# Machine-learning estimates for materials that may not exist

Formula, Functional, Remark, Static dielectric constant ε_0
amorphous Zr82Nb18 oxide, ML-r²SCAN, a learned potential made the glass, 24.3
amorphous B41W30Al29 oxide, ML-r²SCAN, a learned potential made the glass, 6.08
amorphous Zn30.4Si6.2Sn4.5Sr3.6O55.4, ML-r²SCAN, a learned potential made the glass, 11.8
amorphous Sc31.7Zr6.9O61.4, ML-r²SCAN, a learned potential made the glass, 21.4